Estimates for ideal, clean interfaces

| Crystal | Method | Separation work [J m-2] |
|---|---|---|
| KMgF3(100) [Pm-3m] covered by LaOF(100) [P4/nmm] | ML-r2SCAN+rVV10 | 1.21 |
| BaPd(010) [Cmcm] covered by YNi2(111) [Fd-3m] | ML-r2SCAN+rVV10 | 1.72 |